## orthorhombic Ag₂CaF₄ (#65)
ML-r2SCAN results
average electron effective mass: 0.56 m₀